Machine-learning estimates, not calculations

crystal	method	ideal work of separation [J/m^2]
PbTe(100) covered by Ag2O(110)	ML-r²SCAN+rVV10	1.09